Estimates for ideal, clean interfaces

orthorhombic Nb₂C(100) on a rhombohedral NaNO₃(10-14) substrate
functional: ML-r2SCAN+rVV10
remark: this method failed a lab check: work of separation
work of separation: 2.29 J/m²